Estimated by a model fitted to DFT

crystal; theory; remark; work of separation [J/m²]
Fm-3m Al(111) on Pm-3n Mo3Ga(110); ML-r²SCAN+rVV10; -; 4.64
hexagonal YCu5(10-10)/tetragonal CsAgO(101) interface; ML-r²SCAN+rVV10; this method failed a lab check: work of separation; 0.93
hexagonal Zn(0001)/hexagonal NiSb(0001) interface; ML-r²SCAN+rVV10; -; 2.59
P21/m HfS3(001) on F-43m InAs(110); ML-r²SCAN+rVV10; -; 0.26
tetragonal TiH2(112)/cubic TiIr3(110) interface; ML-r²SCAN+rVV10; -; 3.96
Pmmn CuTe(001) on Fm-3m Co2FeAl(100); ML-r²SCAN+rVV10; -; 2.02
orthorhombic YGe(001)/TiAl3-type NbGa3(001) interface; ML-r²SCAN+rVV10; -; 2.13
CuAu-I-type MnPt(110)/NaCl-type PaN(111) interface; ML-r²SCAN+rVV10; -; 3.53
I4/m Hf5Te4(110) on Pnma Ni2Ge(100); ML-r²SCAN+rVV10; -; 2.01
hexagonal Zr3Al3C5(0001)/tetragonal Nb5Te4(110) interface; ML-r²SCAN+rVV10; -; 1.3
tetragonal Ti5Se4(110)/cubic GaAs(110) interface; ML-r²SCAN+rVV10; this method failed a lab check: work of separation; 0.59
orthorhombic FeP2(101)/cubic CdS(100) interface; ML-r²SCAN+rVV10; -; 1.59
cubic Mo3Ga(100)/cubic NiAl(111) interface; ML-r²SCAN+rVV10; -; 4.39
cubic FeNi3(100)/hexagonal Hf(10-10) interface; ML-r²SCAN+rVV10; -; 4.82
Ibam SiSe2(010) on Fdd2 Sr3As4(110); ML-r²SCAN+rVV10; -; 0.39
Pm-3m TbHg(111) on P63/mmc K3As(0001); ML-r²SCAN+rVV10; this method failed a lab check: work of separation; 1.02
Fm-3m Cu(100) on P-3m1 CaMg2As2(0001); ML-r²SCAN+rVV10; this method failed a lab check: work of separation; 1.41
P-3m1 CaCd2P2(10-11) on P63/mmc BaAgP(0001); ML-r²SCAN+rVV10; -; 0.79
tetragonal YB4(001)/cubic YbHg(100) interface; ML-r²SCAN+rVV10; -; 4.29
H-phase Ti2AlN(0001)/marcasite-type NiSb2(010) interface; ML-r²SCAN+rVV10; -; 2.99
cubic CoAl(110)/tetragonal Pb2ZrTiO6(110) [perovskite (100)] interface; ML-r²SCAN+rVV10; this method failed a lab check: work of separation; 1.71
CsCl-type HoRh(100)/hexagonal TaSi2(10-10) interface; ML-r²SCAN+rVV10; -; 4.63
AlB2-type ThNi2(10-11)/orthorhombic SrCO3(101) interface; ML-r²SCAN+rVV10; this method failed a lab check: work of separation; 0.96
Pa-3 PdAs2(110) on Pmc21 ScAlN2(010) [wurtzite (10-10)]; ML-r²SCAN+rVV10; this method failed a lab check: work of separation; 1.84
Pm-3m LuMg(100) on I-42d AgGaTe2(101); ML-r²SCAN+rVV10; this method failed a lab check: work of separation; 2.4
D88 Ti5Si3(10-10)/chalcopyrite CuBS2(101) interface; ML-r²SCAN+rVV10; this method failed a lab check: work of separation; 2.83
hexagonal CdS(0001)B/rhombohedral Bi2Se3(0001) interface; ML-r²SCAN+rVV10; -; 0.34
cubic LuPd(110)/pyrite CuS2(110) interface; ML-r²SCAN+rVV10; -; 3.75
Cmcm CrB(111) on P-3m1 Ti2O(0001); ML-r²SCAN+rVV10; -; 5.42
Pm-3m RuAl(110) on C2/c Al2Ge2O7(11-1); ML-r²SCAN+rVV10; this method failed a lab check: work of separation; 1.37
Pnma Pt2Ge3(100) on P63/mmc PtSb(10-11); ML-r²SCAN+rVV10; -; 2.43
interface between Ga(010) and SnO2(101) (rutile structure); ML-r²SCAN+rVV10; this method failed a lab check: a work of adhesion's change between two substrates; 2.03